Machine-learning estimates, not calculations

BN (space group P63/mmc), Pd_int with charge +1, hexagonal by ML-predicted r2SCAN → hopping barrier for long-range diffusion 0.2 eV
zinc-blende GaP (space group F-43m), Te on the P site beside Mn at a Ga site by ML-predicted HSE06 → pair binding energy for a Fermi level at the valence band's top 0.39 eV
AlN, Mn_Al with a neighbouring V_Al with charge +1, wurtzite by ML-r2SCAN → migration energy 2.9 eV
rutile GeO2 (space group P42/mnm), single Li interstitial directly beside N substituting for O by estimated HSE06 → complex binding energy, N_O(+5) + Li_i(+1) → N_O–Li_i(+6) -1.09 eV
cubic indium oxide, pair made of vanadium in an interstitial position and Na replacing In by ML-predicted hybrid DFT (HSE06) → binding energy (Na_In′ + vanadium_i^{•••} → (Na_In–vanadium_i)^{••}, energy cost of separating the pair) 2.61 eV
zinc-blende GaSb, Ga_Sb-Ti_Ga pair by ML-HSE06 → pair binding energy at total charge -1 0.76 eV
monoclinic HfO2, one Co atom in an interstitial position and C at an interstitial site side by side by surrogate HSE06 → binding energy for C_i(-2) + Co_i(0) → C_i–Co_i(-2) 0.9 eV
wurtzite GaN, nearest-neighbour pair of interstitial Co and one Sn atom in place of a host Ga atom by ML-estimated HSE06 → binding energy of the +1 complex -0.33 eV
C-type Sc2O3, pair made of S replacing O and the vanadium interstitial by ML-estimated hybrid DFT (HSE06) → E_b (positive if bound) for neutral pair from neutral constituents 0.44 eV
β-Si3N4, Ge_Si-Zr_Si pair by surrogate HSE06 → pair binding energy at total charge 0 -0.05 eV
fluorite CaF2, Te-on-F substitution adjacent to an interstitial N atom by ML-estimated HSE06 (remark: shallow levels aren't counted) → ε(-1/-2) − E_V 5.42 eV
tetragonal ZrO2, 0 state of interstitial Ru by ML-predicted r2SCAN → rate-limiting migration barrier 1.85 eV
α-quartz SiO2 (space group P3221), O interstitial beside Mg replacing a Si atom by estimated HSE06 → binding energy associated with Mg_Si(+1) + O_i(+1) → Mg_Si–O_i(+2) 2.57 eV
monoclinic Ga2O3, F interstitial next to F at an interstitial site by ML-estimated HSE06 → energy released by the reaction F_i(-1) + F_i(-1) → F_i–F_i(-2) 0.06 eV
silicon, interstitially diffusing Lu in charge state +1 by ML-predicted HSE06 → migration barrier 1.81 eV
crystalline InGaZnO4, with Ga and Zn ordered in rows, Hf on In's site next to Si on Ga's site by ML-estimated HSE06 → neutral-state association energy -0.13 eV
α-Al2O3, nearest-neighbor pair of gallium on the aluminum site and iron substituting for aluminum by ML-HSE06 → Fermi-level-dependent binding energy at the valence band's top -0.18 eV
wurtzite BeO (space group P63mc), As_O-Sb_Be complex by estimated HSE06 → stabilization energy of the pair in As_O(0) + Sb_Be(+3) → As_O–Sb_Be(+3) 1.39 eV
rutile SnO2, interstitial Zr atoms with charge +3 by ML-r2SCAN → migration barrier 0.94 eV
Hf0.5Zr0.5O2 in hafnia's polar orthorhombic form, with Hf and Zr in alternate (001) planes, substitutional iron on the hafnium sublattice next to a Sc_Zr substitution by ML-estimated HSE06 → association energy for Fe_Hf(-4) + Sc_Zr(-1) → Fe_Hf–Sc_Zr(-5) -0.42 eV
zinc-blende InP, Cl_P-Fe_In pair by estimated HSE06 → binding energy for E_F pinned at the valence band's top 0.44 eV
B4 ZnO, As_O substitutional defect paired with the Mo_Zn substitutional defect at nearest-neighbour distance by ML-predicted HSE06 → binding energy (positive if they attract) (As_O(-1) + Mo_Zn(+1) → As_O–Mo_Zn(0)) 1.23 eV
SiGe, ordered as zinc blende (the real alloy is random), substitutional C on the Ge site next to the Cu_i defect by ML-estimated HSE06 → binding energy of the neutral pair 0.44 eV
hexagonal La2O3 (space group P-3m1), C on O's site next to C on O's site by surrogate HSE06 (remark: shallow levels aren't counted) → E(-2/-4) − E_VBM 4.7 eV